Surrogate-model predictions

At the ML-estimated r2SCAN+rVV10 level, K2S(110) [Fm-3m] with a LaAlO3(11-20) [R-3c] overlayer shows a work of separation of 0.76 J/m². According to ML-estimated r2SCAN+rVV10, I-42m V3S(110) on P63/mmc VP(10-10) has a work of separation of 2.94 J/m².